compound  symmetry  theory  result
Zn3InAlO6  R3m  ML-DFT (r2SCAN)  formation energy -2.06 eV/atom
Al2As8Ba3In2La2  C2/m  ML-hybrid DFT (HSE06)  estimated band gap 0.86 eV